Output of a DFT surrogate for possibly hypothetical materials.

Hf44TiB90 in Cmmm was studied in ML-DFT (PBEsol), where its electron-phonon resistivity at 300 K equals 9.7 uOhm cm.
Within ML-DFT (r2SCAN), a neutral F vacancy in NaPbAlF6 in P-31c (F-rich) is found to have a formation energy E_f of 6.34 eV.
the TaRuSb(110)/AgAlO2(10-10) interface was studied in ML-r2SCAN+rVV10 with HSE06 band edges, where its VBO (TaRuSb relative to AgAlO2) equals 1.86 eV.
Within ML-DFT (r2SCAN), Ba1 Cu6 Ga6 in Immm is found to have a predicted energy gap of 0.00 eV.
Hf9InSb2Te6 in Immm was studied in ML-r2SCAN+rVV10, where its plasma energy equals 3.52 eV.
Within ML-DFT (r2SCAN), Ca1 Pb3 Te4 in Cmmm is found to have a formation energy from the elements of -0.84 eV atom⁻¹.
Within ML-r2SCANh, Sr2ZrGeO6 in Fm-3m is found to have a formation energy from the elements of -3.07 eV atom⁻¹.
Within ML-hybrid DFT (HSE06), nickel incorporated on the lutetium sublattice in Lu1 O4 V1 in I4_1/amd (remark: further charges may be stable) is found to have a (−1/0) thermodynamic transition level above the valence band edge of 0.86 eV.
Cu2CdSiTe2Se2 in P-3m1 was studied in ML-DFT (r2SCAN), where its high-frequency dielectric constant ε∞ equals 9.8.
Hf-Si-Nb-O glass (cation ratio Hf:Si:Nb = 51:32:17) was studied in ML-r2SCAN with HSE06's shift (remark: a learned potential made the glass; this method failed a lab check), where its predicted Tauc band gap equals 4.55 eV.
Within ML-DFT (r2SCAN), In2 Pb1 S5(110) in Cmcm is found to have an ionization potential (IP) of 6.01 eV.
amorphous Si73Gd27 oxide was studied in ML-DFT (r2SCAN) (remark: a learned potential made the glass), where its formation energy equals -3.06 eV atom⁻¹.
Within ML-DFT (r2SCAN), Fe1 In2 Rh4 Ti1 in P4/mmm is found to have a bulk modulus of 194 GPa.
Within ML-HSE06 + spin-orbit coupling, In0.6875Al0.3125As0.875P0.125/In0.1875Ga0.8125Sb on InP(001) (remark: this method failed a lab check) is found to have a VBO (In0.6875Al0.3125As0.875P0.125 relative to In0.1875Ga0.8125Sb) of -1.11 eV.
Ag(001) on top of Li-terminated LiAlO2(101) was studied in ML-r2SCAN+rVV10 (remark: this method failed a lab check), where its W_sep equals 0.55 J/m^2.
Within ML-HSE06 + spin-orbit coupling, an In0.6875Al0.3125As0.375P0.625/GaSb0.25As0.75 heterostructure on a (110) InP substrate (remark: this method failed a lab check) is found to have a CBO (GaAs0.75Sb0.25 relative to In0.6875Al0.3125As0.375P0.625) of -0.32 eV.